According to ML-r2SCAN+rVV10, NbAu2 (11-20) deposited on SrO (100) (remark: this method failed a lab check) has a work of separation of 1.36 J/m².